Formula & Symmetry & Case & Functional & Lattice thermal diffusivity [mm²/s] \\
\hline
ZnCoSnO4 & P-1 & at 300 K & ML-r2SCAN+U & 5.3 \\
SbCl$_{2}$ & P6$_{3}$/mmc & evaluated at temperature T = 300 K & ML-r2SCAN+rVV10 & 0.79 \\
BO & Pmmn & evaluated at temperature T = 300 K & ML-r2SCAN+U & 37.8 \\
Cs$_{3}$Sr$_{2}$PaS$_{6}$ & C2/m & evaluated at temperature T = 300 K & ML-r2SCAN+rVV10 & 1.60 \\
Ca$_{6}$PtO$_{8}$ & Fm$\bar{3}$m & evaluated at temperature T = 300 K & ML-DFT (r2SCAN) & 4.8 \\
GaY7O12 & R-3 & at 300 K & ML-DFT (r2SCAN) & 3.15 \\
Ba3MgF8 & I4/mmm & at 300 K & ML-DFT (r2SCAN) & 0.77 \\
La$_{3}$Fe$_{3}$Al$_{2}$SnO$_{14}$ & P321 & evaluated at temperature T = 300 K & ML-DFT (r2SCAN) & 0.50 \\
BaBi2Si2O7F2 & P-1 & at 300 K & ML-DFT (r2SCAN) & 0.65 \\
Sr2ZnSbN & P21/m & at 300 K & ML-r2SCAN+rVV10 & 1.98 \\
Sr2CaAs2 & Ibam & at 300 K & ML-r2SCAN+rVV10 & 1.10 \\
NbFeCuMoO$_{8}$ & P$\bar{1}$ & evaluated at temperature T = 300 K & ML-r2SCAN+U & 1.08 \\
B$_{2}$WO$_{6}$ & P4$_{2}$/mnm & evaluated at temperature T = 300 K & ML-DFT (r2SCAN) & 3.15 \\
SrY4MgCu2As4O4 & P-1 & at 300 K & ML-DFT (r2SCAN) & 1.32 \\
Ca2CuTeO6 & P-1 & at 300 K & ML-DFT (r2SCAN) & 1.27 \\
Sr6S5Se & C2/m & at 300 K & ML-r2SCAN+rVV10 & 5.7 \\
Nd$_{6}$WO$_{12}$ & R$\bar{3}$ & evaluated at temperature T = 300 K & ML-DFT (r2SCAN) & 1.87 \\
MgSb$_{2}$Se$_{4}$ & R$\bar{3}$m & evaluated at temperature T = 300 K & ML-r2SCAN+rVV10 & 1.22 \\
AuAl$_{5}$S$_{8}$ & F$\bar{4}$3m & evaluated at temperature T = 300 K & ML-DFT (r2SCAN) & 1.04 \\
Mn$_{3}$BeZn$_{6}$Hg$_{2}$S$_{12}$ & Cmc2$_{1}$ & evaluated at temperature T = 300 K & ML-r2SCAN+rVV10 & 1.54 \\
Mg5SeTe4 & I-4m2 & at 300 K & ML-DFT (r2SCAN) & 7.6 \\
Na$_{2}$PtF$_{6}$ & P4$_{2}$/mnm & evaluated at temperature T = 300 K & ML-DFT (r2SCAN) & 0.82 \\
RbMgH$_{3}$ & P6$_{3}$/mmc & evaluated at temperature T = 300 K & ML-DFT (r2SCAN) & 4.5 \\
Sr$_{3}$TeO$_{6}$ & P2$_{1}$/c & evaluated at temperature T = 300 K & ML-DFT (r2SCAN) & 0.90 \\
Mn$_{4}$Sn$_{2}$O$_{9}$ & P$\bar{3}$c1 & evaluated at temperature T = 300 K & ML-r2SCAN+U & 1.98 \\
Ba$_{3}$Te$_{4}$I$_{2}$ & C2/c & evaluated at temperature T = 300 K & ML-r2SCAN+rVV10 & 0.55 \\
CaBiO$_{2}$(OH) & P2$_{1}$/c & evaluated at temperature T = 300 K & ML-DFT (r2SCAN) & 1.34 \\
Cs$_{2}$FeF$_{4}$ & I4/mmm & evaluated at temperature T = 300 K & ML-r2SCAN+U & 0.84 \\
Ca$_{3}$Sc$_{2}$Al$_{4}$O$_{12}$ & P3m1 & evaluated at temperature T = 300 K & ML-r2SCAN+U & 2.04 \\
MgNiGe$_{2}$As$_{4}$ & I$\bar{4}$ & evaluated at temperature T = 300 K & ML-DFT (r2SCAN) & 6.2 \\
Er2OS2 & P21/c & at 300 K & ML-DFT (r2SCAN) & 1.94 \\
MgCd$_{2}$O$_{3}$ & Cc & evaluated at temperature T = 300 K & ML-DFT (r2SCAN) & 3.66 \\